Surrogate-model predictions for real and hypothetical materials

We ran ML-r2SCAN+rVV10 on a (110)-oriented surface of B3 MgS and found that its ionization potential is 6.67 eV. We ran ML-r2SCAN meta-GGA on a (101)-oriented surface of monoclinic Ba2CdO3 in #15 and found that its ionization potential is 3.67 eV. When a (010)-oriented surface of orthorhombic KAlOSe in #64 is calculated with ML-r2SCAN meta-GGA, the ionization potential is 4.11 eV. We ran ML-r2SCAN meta-GGA on a (001)-oriented surface of orthorhombic KMnFe2O5 in #19 and found that its ionization potential is 3.76 eV.